Estimated by a model fitted to DFT

CuAl2(101) on top of Ag(100) by estimated r2SCAN+rVV10 => ideal work of separation (W_sep) 2.23 J m-2
Fm-3m HfN(100) on Pca21 HfO2(100) by estimated r2SCAN+rVV10 (remark: this method failed a lab check: work of separation) => ideal work of separation (W_sep) 2.2 J m-2
Cmcm YGe3(001) on Fm-3m NiSi2(110) by estimated r2SCAN+rVV10 => ideal work of separation (W_sep) 1.56 J m-2
Cu2GeTe3(101) on top of LuRh2(100) by estimated r2SCAN+rVV10 => ideal work of separation (W_sep) 2.92 J m-2
PmPo(100) on top of LaBr3(11-20) by estimated r2SCAN+rVV10 (remark: this method failed a lab check: work of separation) => ideal work of separation (W_sep) 0.59 J m-2
P42/mnm GeO2(100) on Pm-3m KMgF3(110) by estimated r2SCAN+rVV10 => ideal work of separation (W_sep) 0.34 J m-2
P-3m1 Co2AlSi2(01-11) on P63/mmc Zn(0001) by estimated r2SCAN+rVV10 => ideal work of separation (W_sep) 1.88 J m-2
Fd-3m ZrW2(110) on R-3c LaAlO3(11-20) by estimated r2SCAN+rVV10 (remark: this method failed a lab check: work of separation) => ideal work of separation (W_sep) 2.51 J m-2
P41212 Ti5Si4(100) on Fddd TiGe2(010) by estimated r2SCAN+rVV10 => ideal work of separation (W_sep) 2.65 J m-2
TaAs(001) on top of ScNbO4(110) by estimated r2SCAN+rVV10 (remark: this method failed a lab check: work of separation) => ideal work of separation (W_sep) 1.15 J m-2
Nb4N5(001) on top of MgO(100) by estimated r2SCAN+rVV10 (remark: this method failed a lab check: work of separation) => ideal work of separation (W_sep) 0.76 J m-2
MoN(11-20) on top of V3Si(111) by estimated r2SCAN+rVV10 => ideal work of separation (W_sep) 4.61 J m-2
YSi(010) on top of GaAs(110) by estimated r2SCAN+rVV10 (remark: this method failed a lab check: work of separation) => ideal work of separation (W_sep) 1.42 J m-2
Pb(111) on top of Ir(100) by estimated r2SCAN+rVV10 => ideal work of separation (W_sep) 3.4 J m-2
Co2FeGa(100) on top of La4Ti3O12(0001) by estimated r2SCAN+rVV10 (remark: this method failed a lab check: work of separation) => ideal work of separation (W_sep) 1.31 J m-2
R3m GeTe(11-20) on Pnma ScAlO3(001) by estimated r2SCAN+rVV10 => ideal work of separation (W_sep) 0.59 J m-2
PtS(110) on top of NaRhO2(0001) by estimated r2SCAN+rVV10 => ideal work of separation (W_sep) 1.01 J m-2
FeNi3(111) on top of Bi4Se3(0001) by estimated r2SCAN+rVV10 => ideal work of separation (W_sep) 1.65 J m-2
Pca21 PtGeSe(010) on F-43m TmNiSb(100) by estimated r2SCAN+rVV10 => ideal work of separation (W_sep) 1.92 J m-2
Im-3m V(100) on Pnnm PtO2(010) by estimated r2SCAN+rVV10 (remark: this method failed a lab check: work of separation) => ideal work of separation (W_sep) 7.12 J m-2
C2/m Ga2O3(100) on P-3m1 SrMg2As2(10-11) by estimated r2SCAN+rVV10 => ideal work of separation (W_sep) 0.65 J m-2
Gd2BiO2(101) on top of Rh(110) by estimated r2SCAN+rVV10 => ideal work of separation (W_sep) 2.55 J m-2
BaZnOS(010) on top of Ba2Bi2O5(011) by estimated r2SCAN+rVV10 => ideal work of separation (W_sep) 0.72 J m-2
Mo(110) on B-terminated ScB2(0001) by estimated r2SCAN+rVV10 (remark: this method has passed no lab check, and failed one on pairs that react) => separation work 6.11 J m-2